Surrogate-model predictions

| compound | theory | remark | result |
|---|---|---|---|
| Nb2AlC (10-10)/W2B (101) stack | estimated r²SCAN+rVV10 | - | separation work 3.3 J m-2 |
| P63/mmc Ti(0001) on I-42d CuInTe2(110) | estimated r²SCAN+rVV10 | this method failed a lab check: work of separation | separation work 2.3 J m-2 |
| Fm-3m Au(111) on R-3m RbPrSe2(0001) | estimated r²SCAN+rVV10 | this method failed a lab check: work of separation | separation work 0.5 J m-2 |
| ZrO2 (−111) (baddeleyite structure) covered by Ce (001) | estimated r²SCAN+rVV10 | this method failed a lab check: a work of adhesion's change between two substrates | ideal work of separation (W_sep) 1.7 J m-2 |
| Fm-3m Ni(111) on P-6m2 ZrTe(10-10) | estimated r²SCAN+rVV10 | - | separation work 1.7 J m-2 |
| I4/mcm Ni2B(101) on P4/mbm RbAlF4(100) | estimated r²SCAN+rVV10 | this method failed a lab check: work of separation | separation work 0.7 J m-2 |
| I4/mcm CoSn2(110) on I-42d MgGeP2(101) | estimated r²SCAN+rVV10 | this method failed a lab check: work of separation | separation work 1.3 J m-2 |
| ThIr5 (0001)/IrO2 (101) stack | estimated r²SCAN+rVV10 | - | separation work 4 J m-2 |